Estimates, from a fitted model

ML-estimated Young's modulus [GPa]
Si$_{7}$Co$_{4}$Hf$_{4}$ is 276
Er2Nd2Lu2Ge6O21 is 146
HfH$_{4}$NO$_{4}$ is 54
Ru2Sc3Ge3 is 182
Pt$_{4}$H$_{7}$ is 105
Ta$_{0.33}$Fe$_{0.351}$Co$_{0.099}$Al$_{0.22}$ is 260
BaNi$_{1.7}$Co$_{0.3}$As$_{2}$ is 83
Zr$_{3}$Ge$_{7}$ is 193
PtAu$_{5}$ is 97
Bi$_{2}$MoH$_{9}$N$_{3}$Cl$_{10}$ is 21.7
ScTiAl$_{2}$Bi$_{2}$ is 98
HfMnCu2 is 141
AlCu0.9Ni0.1 is 169
Hf$_{2.17}$Ni$_{2}$Sn$_{0.83}$ is 200
Ti0.624Sc0.026Ta0.11V0.24C is 460
La$_{0.46}$Ho$_{2.54}$NbO$_{7}$ is 194
Cu$_{4}$N is 119
NaFe$_{2}$ is 70
ZnTe$_{0.01}$Se$_{0.99}$ is 75
hexagonal B$_{2}$Se (space group P6/mmm, #191) is 144
LaTi$_{3}$ is 75
In0.1Mg0.9 is 51
Cu2MoS2O8 is 45.7
orthorhombic Dy$_{3}$AlO$_{6}$ (space group Cmc2$_{1}$, #36) is 191